Wherever a method is named below, the value is a machine-learned estimate of what it would give, not a calculation or measurement. Some random noise has been added.

When a vacancy with one B and three Zn on neighbouring lattice sites in diamond-cubic Ge (Fd-3m) is treated with ML-HSE06, the overall cluster binding energy (all species neutral, positive when more stable than the fully separated parts) is 2.7 eV.
The ML-r2SCAN result for the dopant segregation energy (best interface site relative to the semiconductor interior, negative if the interface is preferred) of the Si_Ge substitutional defect sitting between the pentatitanium trisilicide film and the germanium (110) surface (remark: an idealized interface) is about 0.0 eV.
Based on ML-HSE06, the binding energy E_b (neutral defects, positive means attraction) for Ru on Ge's site next to interstitial Mn in zinc-blende SiGe (F-43m, an ordered alloy) is estimated at 1.5 eV.
With the ML-r2SCAN functional, the bulk-to-interface segregation energy for the scandium monogermanide (CrB type)/germanium (100) interface with the C_Ge substitutional defect (remark: an idealized interface) works out to -1.3 eV.
The value we adopt for the ML-HSE06 binding energy E_b (positive = bound) for neutral pair from neutral constituents of a complex of the F interstitial and Co incorporated on the In sublattice in zinc-blende indium(III) phosphide (F-43m) is about 0.16 eV.
Question: For one S atom in an interstitial position at the gadolinium monosilicide/silicon (110) interface (remark: an idealized interface), what is the segregation energy in ML-r2SCAN? Answer: about -4.8 eV.
For the Mn–Ru complex (Mn(Ge)–Ru(Ge)) in Ge, the binding energy of the complex (neutral defects, positive if bound) expected from ML-HSE06 is 1.17 eV.
In ML-r2SCAN, the segregation energy (final minus initial energy as the dopant leaves the semiconductor interior for the best interface site) associated with a substitutional Al atom at the interface of silicon (111) with an overlayer of Mo3Ge (remark: an idealized interface) is -1.18 eV.
This section concerns the silver (111)/α-cristobalite-structured silica (111) boundary decorated with an amount of F equivalent to 0.87 ML (remark: this method failed a lab check: a work of adhesion's change between two substrates), whose interfacial work of separation (both surfaces relaxed, impurity retained by the one that binds it more strongly) in ML-r2SCAN+rVV10 is 1.1 J/m^2.
The binding energy (positive if they attract) (between neutral defects) that ML-HSE06 assigns to Nb replacing Ca neighboring Ti at an interstitial site (Nb_Ca–Ti_i) in CaF2 (Fm-3m, #225) is 1.0 eV.
Result for Ti-ended pentatitanium trisilicide (0001) coated with silver (001), with H impurities at 8.4e14 cm⁻² at the boundary (remark: not checked against measurements), ML-r2SCAN level, impurity-modified work of separation: 1.5 J/m^2.
